Sr0.5Ca0.5HfO3/CaHfO3 interface, coherently strained to (001)-oriented PrScO3 / an ML model of a dielectric-dependent hybrid + spin-orbit coupling (remark: this method failed a lab check) / valence band offset of Sr0.5Ca0.5HfO3 with respect to CaHfO3: -0.1 eV
Sr4YSbTeO12 in P-31c, #163 / ML-HSE06 hybrid DFT / estimated band gap: 4.6 eV